Estimates from a network trained on simulations for real and hypothetical materials (not calculations)

GaRa3As3 (Pnma) was studied in ML-r2SCAN+rVV10, where its effective mass (holes) equals 0.96 mₑ.